Surrogate-model predictions

bulk hexagonal BN, substitutional N on the B site in the first coordination shell of a single Se atom replacing N; ML-estimated HSE06; pair binding energy at total charge +1: 1.5 eV
baddeleyite (ZrO2), Be at a site normally held by Zr paired with Ga on the Zr sublattice at nearest-neighbour distance; ML-HSE06 (remark: shallow levels aren't counted); position of the +1/0 level above the VBM: 0.82 eV
Si, Co(Si) diffusing via V(Si) with charge 0, diamond-cubic; ML-estimated r2SCAN; migration enthalpy: 1.17 eV
HfZrO4 in Pc, extra, interstitial K atom beside a Re_Zr substitution, an ordered alloy; estimated HSE06; pair binding energy at total charge +4: -0.12 eV
germanium, first-neighbour pair formed by a single Na interstitial and interstitial H; ML-HSE06; binding energy for all-neutral constituents: 1.36 eV
hexagonal GaN, nearest-neighbor pair of a Cl atom at an interstitial site and a Be atom at an interstitial site; surrogate HSE06 (remark: shallow levels aren't counted); ε(+3/+2) measured down from the conduction band edge: 1.88 eV
HfSiO4 in I41/amd, nearest-neighbor pair of Sc replacing a Hf atom and a La_Hf substitution; surrogate HSE06; binding energy of the pair in charge state 0: 0.43 eV
ZrSiO4 in I41/amd, complex of a Sb_Zr substitution and an extra, interstitial Cu atom; ML-predicted HSE06; binding energy evaluated at mid-gap: -0.23 eV
beta-Si3N4, N monovacancy in the first coordination shell of the Fe_Si substitutional defect; ML-predicted HSE06 (remark: shallow levels aren't counted); (+2/+1) level measured from the valence band maximum: 0.81 eV
β-Ga2O3, C on O moving with a neighbouring V_O in charge state -2; ML-predicted r2SCAN; kinetic barrier to long-range diffusion: 3.59 eV
zinc-blende ZnTe, As_Zn-V_Zn pair in the -2 charge state; ML-r2SCAN; hopping barrier for long-range diffusion: 1.66 eV
2H-MoS2 in P63/mmc, Be_Mo-Ni_Mo pair; ML-predicted HSE06 (remark: shallow levels aren't counted); transition level above valence band (-1/-2): 0.65 eV
sinoite (Si2N2O), O vacancy with a vacancy left by a missing N atom as its nearest neighbour; surrogate HSE06 (remark: shallow levels aren't counted); E(0/-1) − E_VBM: 3.42 eV
InGaZnO4 in P2/m, Ba_Ga-Ca_Ga complex, an ordered alloy; ML-estimated HSE06; pair binding energy for a Fermi level at mid-gap: -0.06 eV
alpha-quartz GeO2 in P3121, Sc_Ge-V_O complex; ML-HSE06 (remark: shallow levels aren't counted); E(+1/-1) − E_VBM: 3.56 eV
rock-salt MgO, -2 state of mobile interstitial Ge; surrogate r2SCAN; migration barrier: 1.2 eV